* Mn3ZrO8 [No. 166]: ML-r2SCAN+U+rVV10 volume 11.1 Å³/atom
* In14GaSn [No. 47]: ML-r2SCAN+rVV10 volume 25.5 Å³/atom
* NbIr3Co4 [No. 47]: ML-DFT (r2SCAN) volume 13.0 Å³/atom
* Hf4Ta3BC6N [No. 65]: ML-DFT (PBEsol) volume 11.1 Å³/atom
* Mn2Ir [No. 123]: ML-DFT (r2SCAN) volume 14.1 Å³/atom
* Ra2MoO5 [No. 5]: ML-DFT (r2SCAN) volume 18.8 Å³/atom
* Pr3CCl5 [No. 12]: ML-r2SCAN+rVV10 volume 26.1 Å³/atom
* ordered Cd0.5Zn0.5SiSb2 [No. 82]: ML-r2SCAN+rVV10 volume 28.7 Å³/atom
* Hf3N [No. 204]: ML-DFT (r2SCAN) volume 17.4 Å³/atom
* Ta2NiPt [P4mm]: ML-DFT (r2SCAN) volume 15.3 Å³/atom
* RbCuThSe3 [Cmcm]: ML-hybrid DFT (HSE06) volume 29.8 Å³/atom
* Sc6PtMg2 [No. 38]: ML-DFT (r2SCAN) volume 23.3 Å³/atom